Values estimated by a neural network:

ML-HSE06 predicts that Cu2Ge in P-3m1, trigonal has an estimated band gap of 0.00 eV. ML-GW (G₀W₀@r2SCAN) predicts that Ca3(BO3)As in P63/mmc, hexagonal has an estimated band gap of 3.89 eV. ML-HSE06 predicts that Ba6Ca3Ge12TeS2 in Pnma, orthorhombic has an estimated band gap of 1.27 eV. ML-HSE06 gives NiIn2Te4 in P-3m1, trigonal an estimated band gap of 1.03 eV. ML-HSE06 predicts that RuBr3 in P63/mcm, hexagonal has an estimated band gap of 0.75 eV. ML-HSE06 predicts that CsLaS2 in R-3m, rhombohedral has an estimated band gap of 3.30 eV. ML-HSE06 gives Mn2PdS4 in Fd-3m, cubic an estimated band gap of 0.00 eV. ML-G0W0 with spin-orbit coupling predicts that BaLaThCu3Bi3Sb in Cc, monoclinic has an estimated band gap of 0.42 eV. ML-HSE06 predicts that Tl2CuCdAl8 in Cmmm, orthorhombic has an estimated band gap of 0.00 eV. ML-DD-r2SCANH with spin-orbit coupling gives Cs4Rb6Cr5O20 in Pc an estimated band gap of 5.88 eV. ML-HSE06 predicts that Ta7Re4Mo2Au in P1, triclinic has an estimated band gap of 0.00 eV. ML-GW (G₀W₀@r2SCAN) predicts that Al2In6Ga3As11 in F-43m, cubic has an estimated band gap of 0.93 eV. ML-HSE06 predicts that EuScSi2O7 in C2 has an estimated band gap of 3.38 eV. ML-DD-r2SCANH with spin-orbit coupling predicts that Rb11Ga3TeO13 in P4/n, tetragonal has an estimated band gap of 5.38 eV. ML-HSE06 gives Pr2(C2O4)3·6H2O in P-1, triclinic (remark: 4f levels left out) an estimated band gap of 5.14 eV. ML-HSE06 predicts that Mn2ZnPbOF7 in Pmn21, orthorhombic has an estimated band gap of 3.41 eV.